# A fitted model's guesses for real and hypothetical materials (not calculations)

With ML-r²SCAN+rVV10, we obtain for a neutral vacant Ag site (Va(Ag)) in AgVSb2S6 (space group P2/c) (Ag-rich) a defect formation energy of 0.83 eV.